Surrogate-model predictions

fcc Al(110) on top of tetragonal KN3(001); surrogate r2SCAN+rVV10 (remark: this method failed a lab check: work of separation); work of separation: 0.3 J/m2
P4/mmm CoPt(100) on P-62m TaN(11-20); surrogate r2SCAN+rVV10; work of separation: 2.8 J/m2
monoclinic Pd5B2(100) on top of tetragonal Ti5Te4(100); surrogate r2SCAN+rVV10; work of separation: 1.6 J/m2
orthorhombic BaTiO3(010) on top of cubic RbF(100); surrogate r2SCAN+rVV10; work of separation: 0.7 J/m2